Within ML-r2SCAN, orthorhombic Mg<sub>2</sub>Sr in Fmmm is found to have a resistivity–mean free path product along the best axis of 14.6 ×10⁻¹⁶ Ω m².
Ti2Ni2As3P3 in I4/mmm was studied in ML-r2SCAN, where its resistivity–mean free path product along the best axis equals 14.8 ×10⁻¹⁶ Ω m².
orthorhombic Ba<sub>6</sub>Co<sub>5</sub> in Immm was studied in ML-r2SCAN, where its resistivity–mean free path product along the best axis equals 46.0 ×10⁻¹⁶ Ω m².
Within ML-r2SCAN, tetragonal Hf<sub>5</sub>Ta<sub>2</sub>InGa<sub>2</sub>Re<sub>6</sub> in P-4 is found to have a resistivity–mean free path product along the best axis of 20.0 ×10⁻¹⁶ Ω m².
Within ML-r2SCAN, tetragonal Ba<sub>2</sub>Pt<sub>4</sub>Tl<sub>3</sub>As in P-4m2 is found to have a resistivity–mean free path product along the best axis of 17.1 ×10⁻¹⁶ Ω m².
Within ML-r2SCAN, tetragonal Y<sub>2</sub>ScZn<sub>4</sub>Ga<sub>3</sub> in P-4m2 is found to have a resistivity–mean free path product along the best axis of 17.4 ×10⁻¹⁶ Ω m².
Within ML-r²SCAN+rVV10, trigonal Mo<sub>4</sub>VTe<sub>8</sub> in P-3m1 is found to have a resistivity–mean free path product along the best axis of 67.0 ×10⁻¹⁶ Ω m².
Within ML-r2SCAN, monoclinic Ce<sub>5</sub>V<sub>26</sub>Re<sub>4</sub>Pt<sub>2</sub> in P2<sub>1</sub>/c is found to have a resistivity–mean free path product along the best axis of 17.1 ×10⁻¹⁶ Ω m².
Within ML-r2SCAN, orthorhombic ordered Hf<sub>0.5</sub>Ti<sub>0.5</sub>Pt in Amm2 is found to have a resistivity–mean free path product along the best axis of 14.5 ×10⁻¹⁶ Ω m².
orthorhombic YZn<sub>10</sub>Ga in Pmmm was studied in ML-r2SCAN, where its resistivity–mean free path product along the best axis equals 12.1 ×10⁻¹⁶ Ω m².
Within ML-r2SCAN, tetragonal SmCu2Sn2 intermetallic in P4/nmm, no. 129 is found to have a resistivity–mean free path product along the best axis of 15.6 ×10⁻¹⁶ Ω m².
YZn8In6Ga8Ag in P-6m2 was studied in ML-r2SCAN, where its resistivity–mean free path product along the best axis equals 13.0 ×10⁻¹⁶ Ω m².